Surrogate-model predictions

o-hafnium oxide (Pca21), pair made of fluorine substituting for oxygen and boron substituting for hafnium (F_{O}–B_{Hf}) by ML-predicted HSE06 (remark: shallow levels aren't counted) → transition level below conduction band (-3/-4) 0.44 eV
wurtzite gallium nitride (P63mc), pair made of interstitial sodium and yttrium substituting for gallium (Na_{i}–Y_{Ga}) by ML-estimated HSE06 → binding energy (positive if they attract) (Y_Ga(0) + Na_i(+1) → Y_Ga–Na_i(+1)) 0.12 eV